Estimates, from a fitted model

Columns: ML-estimated band-gap energy [eV]; ML-estimated formation enthalpy [eV/atom]; ML-estimated thermal conductivity [W/(m K)]
Fe₃Hf₃BI₃Cl is 0.77 -0.75 2.2
GdGeBiO₅ is 3.70 -2.37 1.8
lithium mercury phosphide Li₄HgP₂ is 1.43 -0.61 2.6
thallium silver tungsten selenide TlAgWSe₃ is 1.07 -0.37 0.60
sodium indium iridium oxide NaInIr₂O₆ is 0.39 -1.28 4.8
CsAl5Zn4Te12 is 2.40 -0.67 1.4
potassium strontium erbium sulfide KSrErS₃ is 3.87 -2.24 2.7
strontium samarium tantalum sulfide Sr₂SmTaS₆ is 1.66 -1.97 0.9
CsNb₃Bi₄O₁₂ is 2.95 -2.09 1.1
NiNa₂GeO₄ is 3.47 -1.87 3.9
Ga₂Se₁.₈S₁.₂ is 2.53 -0.90 2.1
zinc gallium sulfide Zn₄Ga₂S₇ is 3.29 -0.98 4.3
Sr₂CuBr₀.₁₂Cl₁.₈₈O₂ is 2.03 -2.42 3.1
Cu₀.₄₀₃₂Ag₀.₀₁₆₈Sb₂Se₃ is 0.86 -0.25 0.9
P4₂nm Hg₆O₇Rb₂ is 2.20 -0.75 1.2
AlN₀.₇As₀.₃ is 2.43 -1.16 14
AgAsS is 1.08 -0.11 0.74
Cs₂Pd₀.₇₅Pt₀.₂₅Cl₄I₂ is 1.51 -1.25 0.53
Ga0.68In0.32As0.11P0.89 is 2.03 -0.46 9
Fe₀.₉₉Ba₀.₀₁AsSe is 0.26 -0.36 8.0
Yb₀.₉₅Dy₀.₀₅V₂BiO₈ is 2.71 -2.58 2.1
RbMn₂S₄ is 1.13 -0.97 1.6
bismuth telluride Bi₃Te₄ is 0.13 -0.16 5.6
P21/c PtTe4H2Pb6O20 is 2.51 -1.18 1.1
Mn₄Na₆O₂₀W₃ is 1.84 -2.12 2.3
Fe₃Ba₃O₂₀P₄S is 2.59 -2.54 2.8
MnPr₃S₃F₅ is 2.82 -3.27 1.7
calcium indium gallium oxide Ca₅In₀.₆Ga₅.₄O₁₄ is 4.61 -2.69 4.4
K2CeSi6Se15 is 2.15 -0.90 0.9
CdS₀.₉₂Se₀.₀₈ is 2.30 -0.78 6.1
Mg₀.₂Mn₀.₈SiN₂ is 3.75 -1.09 9
Br₉La₂Rb₃ is 5.14 -2.21 0.59